However they are worded, all statements below give machine-learned estimates of the named method's results, not calculations or measurements. Some random noise has been added.

Here the E<sub>b</sub> for neutral defects (energy cost of separating the pair) for a Pd–S defect pair (Pd<sub>Ge</sub>–S<sub>i</sub>) in zinc-blende Si<sub>0.5</sub>Ge<sub>0.5</sub> (ordered arrangement of the alloy atoms) is given by estimated HSE06 hybrid DFT as about 1.4 eV.
Applied to the cobalt–sodium complex (Co_i–Na_i) in wurtzite aluminum nitride, estimated HSE06 hybrid DFT gives the association energy for neutral pair from neutral constituents (positive = bound) as 1.3 eV.
Method: estimated HSE06 hybrid DFT; property: pair binding energy (positive if bound) for neutral pair from neutral constituents; structure: a phosphorus-on-hafnium substitution next to a boron interstitial defect in ferroelectric orthorhombic hafnium dioxide; value: 3.4 eV.
At the estimated r2SCAN meta-GGA level, the segregation energy per atom (most stable interface position minus a position inside the semiconductor) for the Nb₆C₅/Si(111) heterointerface hosting interstitial cobalt (remark: an idealized interface) is -2.15 eV.
In the estimated HSE06 hybrid DFT description of the (Li_i + Ti_i) complex in 4H-silicon carbide, the pairing energy (energy released on pairing) for neutral pair from neutral constituents is 0.7 eV.
Note that the estimated r2SCAN meta-GGA relaxed adhesion energy (work per area to split the interface, minimized over which surface keeps the impurity) for the Ir(111)/ZnO(10-10) interface after the addition of an amount of chlorine equivalent to 0.31 ML (remark: not checked against measurements) is about 0.1 J/m2.
Entry for a zinc–hafnium defect pair (Zn_Si–Hfᵢ) in silicon-I: estimated HSE06 hybrid DFT binding energy for neutral pair from neutral constituents (energy released on pairing) = about 2.5 eV.
Property: segregation energy (final minus initial energy as the dopant leaves the semiconductor interior for the best interface site); system: phosphorus occupying one Si site at the interface that Si(110) forms with TiPt₈ (remark: an idealized interface); estimated r2SCAN meta-GGA value: about -0.3 eV.
Checked the estimated HSE06 hybrid DFT complex binding energy for neutral pair from neutral constituents (> 0 is attractive) for the Hf–Ni complex (Hf(N)–Ni(i)) in disilicon dinitride oxide (Si2N2O) (Cmc21, #36) and got 4.3 eV.
The value we adopt for the estimated r2SCAN meta-GGA solute segregation energy (energy with the dopant at its preferred interface site less that with it in the semiconductor) of the Nb_i defect located at the Si(111)/Yb₃Ge₅ boundary (remark: an idealized interface) is -0.75 eV.
Note that the estimated r2SCAN+rVV10 relaxed separation work (lower of the values for leaving the impurity on the film or on the substrate) for Cu(111) on HfGeO₄(001) with a sheet density of 2.8e14 chlorine atoms per cm² trapped beneath the film (remark: this method failed a lab check: a work of adhesion's change between two substrates) is about 0.3 J/m2.
In this work, the E_bind (neutral defects, positive if bound) for a B-on-Ge substitution neighboring a Ca-on-Ge substitution in zinc blende SiGe (F-43m, compositionally ordered alloy) at the estimated HSE06 hybrid DFT level is about 0.6 eV.
For the complex formed by Pt on a lattice site and Ta on a lattice site (PtSi–TaSi) in diamond cubic silicon, estimated HSE06 hybrid DFT gives the binding energy (positive if they attract) (between neutral defects) as 2.1 eV.
According to estimated HSE06 hybrid DFT, the incremental interstitial binding energy for the defect in diamond cubic Si (Fd-3m) made by adding tungsten at an interstitial site to the vacancy-centred C3V cluster (remark: all defects neutral) equals about 3.8 eV.
According to estimated HSE06 hybrid DFT, the incremental binding energy (separate cluster and interstitial minus the combined complex, all neutral) for the defect in diamond-cubic Ge (Fd-3m) made by adding one platinum atom in an interstitial position to a vacancy decorated with four Al on adjacent substitutional sites equals about 3.86 eV.
Note on substitutional Mg complexed with an interstitial W atom (Mg_Ge–Wᵢ) in α-germanium: binding energy (positive if they attract) (between neutral defects) with estimated HSE06 hybrid DFT is 2.1 eV.
